Rough figures, taken from calculations and perturbed at random

approximate r2SCAN predicts that Pd atom at an interstitial site, q = 0 in cubic BN has a migration enthalpy (in all three dimensions) of 2.22 eV.
approximate r2SCAN gives mobile interstitial Cl, q = +1 in ZnS in F-43m (zinc-blende) a diffusion barrier (in all three dimensions) of 0.65 eV.
approximate r2SCAN predicts that the -1 state of P_As–V_As pair in AlAs (zinc-blende) has a long-range migration barrier (in all three dimensions) of 2.39 eV.
approximate HSE06 predicts that As_i in the +1 charge state in silicon (remark: In r2SCAN a form with the displaced host atom further from the guest, or the host further rearranged, lies up to 0.1 eV below the lowest compact form) has an activation energy for migration (in all three dimensions) of 0.4 eV.